Learned estimates of DFT results for real and hypothetical materials (not first-principles results).

Calculations on Ge0.18Sb0.18Se0.11S0.53 glass with ML-r²SCAN+D3 (remark: a learned potential made the glass) yield a formation energy per atom (ΔE_f) of -0.2 eV atom⁻¹.
Calculations on amorphous Y66Al34 oxide with ML-r2SCAN meta-GGA (remark: a learned potential made the glass) yield a formation energy per atom (ΔE_f) of -3.5 eV atom⁻¹.
With ML-r²SCAN+D3, we obtain for Ge0.21As0.41Te0.26S0.12 glass (remark: a learned potential made the glass) a formation energy per atom (ΔE_f) of 0.1 eV atom⁻¹.
With ML-r2SCAN meta-GGA, we obtain for La0.63Si0.26Al0.11O1.63 glass (remark: a learned potential made the glass) a formation energy per atom (ΔE_f) of -3.5 eV atom⁻¹.
Calculations on Ga0.11Te0.17Se0.72 glass with ML-r²SCAN+D3 (remark: a learned potential made the glass) yield a formation energy per atom (ΔE_f) of -0.1 eV atom⁻¹.
With ML-r²SCAN+D3, we obtain for amorphous Ta19Ge4Se69S8 (remark: a learned potential made the glass) a formation energy per atom (ΔE_f) of -0.5 eV atom⁻¹.
Calculations on Si0.1As0.46Te0.16Se0.28 glass with ML-r²SCAN+D3 (remark: a learned potential made the glass) yield a formation energy per atom (ΔE_f) of 0.0 eV atom⁻¹.
Calculations on silicon strontium yttrium oxynitride glass (Sr/(Si+Sr+Y) = 0.18, Y/(Si+Sr+Y) = 0.16, N/(N+O) = 0.3) with ML-r2SCAN meta-GGA (remark: a learned potential made the glass) yield a formation energy per atom (ΔE_f) of -2.5 eV atom⁻¹.
With ML-r2SCAN meta-GGA, we obtain for amorphous Sr61S31Y8 oxide (remark: a learned potential made the glass) a formation energy per atom (ΔE_f) of -2.9 eV atom⁻¹.
Calculations on Al0.6Si0.26Ta0.08Y0.06O1.71 glass with ML-r2SCAN meta-GGA (remark: a learned potential made the glass) yield a formation energy per atom (ΔE_f) of -3.1 eV atom⁻¹.
With ML-r2SCAN meta-GGA, we obtain for lanthanum silicon titanium oxynitride glass (Si/(La+Si+Ti) = 0.46, Ti/(La+Si+Ti) = 0.06, N/(N+O) = 0.22) (remark: a learned potential made the glass) a formation energy per atom (ΔE_f) of -2.9 eV atom⁻¹.
With ML-r2SCAN meta-GGA, we obtain for Al0.89Y0.11O1.5 glass (remark: a learned potential made the glass) a formation energy per atom (ΔE_f) of -3.2 eV atom⁻¹.
With ML-r²SCAN+D3, we obtain for Ge0.07Si0.21Te0.72 glass (remark: a learned potential made the glass) a formation energy per atom (ΔE_f) of 0.0 eV atom⁻¹.
Calculations on amorphous As26Si15S59 with ML-r²SCAN+D3 (remark: a learned potential made the glass) yield a formation energy per atom (ΔE_f) of -0.3 eV atom⁻¹.
With ML-r²SCAN+D3, we obtain for Te0.87Se0.13 glass (remark: a learned potential made the glass) a formation energy per atom (ΔE_f) of 0.1 eV atom⁻¹.
Calculations on Ge0.46As0.48Sb0.06 glass with ML-r²SCAN+D3 (remark: a learned potential made the glass) yield a formation energy per atom (ΔE_f) of 0.0 eV atom⁻¹.
With ML-r2SCAN meta-GGA, we obtain for amorphous Se52Al48 oxynitride with 6% N (remark: a learned potential made the glass) a formation energy per atom (ΔE_f) of -2.2 eV atom⁻¹.
Calculations on amorphous Ti34La34As32 oxynitride with 8% N with ML-r2SCAN meta-GGA (remark: a learned potential made the glass) yield a formation energy per atom (ΔE_f) of -2.8 eV atom⁻¹.
With ML-r2SCAN meta-GGA, we obtain for Al0.56Si0.32Ti0.12O1.72 glass (remark: a learned potential made the glass) a formation energy per atom (ΔE_f) of -3.1 eV atom⁻¹.
Calculations on amorphous Sb8Ga17S75 with ML-r²SCAN+D3 (remark: a learned potential made the glass) yield a formation energy per atom (ΔE_f) of -0.2 eV atom⁻¹.
Calculations on amorphous Al64As21Mg15 oxide with ML-r2SCAN meta-GGA (remark: a learned potential made the glass) yield a formation energy per atom (ΔE_f) of -2.8 eV atom⁻¹.
Calculations on Ta0.74Y0.26O2.24 glass with ML-r2SCAN meta-GGA (remark: a learned potential made the glass) yield a formation energy per atom (ΔE_f) of -3.0 eV atom⁻¹.
With ML-r²SCAN+D3, we obtain for amorphous Si18Ge15Se55S12 (remark: a learned potential made the glass) a formation energy per atom (ΔE_f) of -0.3 eV atom⁻¹.
With ML-r2SCAN meta-GGA, we obtain for Si0.7Mg0.19La0.06Al0.05O1.755 glass (remark: a learned potential made the glass) a formation energy per atom (ΔE_f) of -3.0 eV atom⁻¹.
Calculations on titanium calcium strontium oxynitride glass (Ca/(Ti+Ca+Sr) = 0.33, Sr/(Ti+Ca+Sr) = 0.1, N/(N+O) = 0.15) with ML-r2SCAN meta-GGA (remark: a learned potential made the glass) yield a formation energy per atom (ΔE_f) of -2.8 eV atom⁻¹.
Calculations on amorphous Se87Mg13 oxynitride with 19% N with ML-r2SCAN meta-GGA (remark: a learned potential made the glass) yield a formation energy per atom (ΔE_f) of -1.4 eV atom⁻¹.
Calculations on amorphous Si50Y39Al11 oxynitride with 27% N with ML-r2SCAN meta-GGA (remark: a learned potential made the glass) yield a formation energy per atom (ΔE_f) of -2.8 eV atom⁻¹.
With ML-r2SCAN meta-GGA, we obtain for silicon yttrium aluminum titanium oxynitride glass (Y/(Si+Y+Al+Ti) = 0.3, Al/(Si+Y+Al+Ti) = 0.25, Ti/(Si+Y+Al+Ti) = 0.03, N/(N+O) = 0.3) (remark: a learned potential made the glass) a formation energy per atom (ΔE_f) of -2.7 eV atom⁻¹.
With ML-r2SCAN meta-GGA, we obtain for Al0.52Si0.2La0.18Sr0.1O1.55 glass (remark: a learned potential made the glass) a formation energy per atom (ΔE_f) of -3.3 eV atom⁻¹.
With ML-r²SCAN+D3, we obtain for Ge0.53As0.17Se0.14S0.16 glass (remark: a learned potential made the glass) a formation energy per atom (ΔE_f) of 0.0 eV atom⁻¹.
Calculations on amorphous Al oxynitride with 8% N with ML-r2SCAN meta-GGA (remark: a learned potential made the glass) yield a formation energy per atom (ΔE_f) of -2.9 eV atom⁻¹.
Calculations on amorphous Se80Ti20 oxide with ML-r2SCAN meta-GGA (remark: a learned potential made the glass) yield a formation energy per atom (ΔE_f) of -1.7 eV atom⁻¹.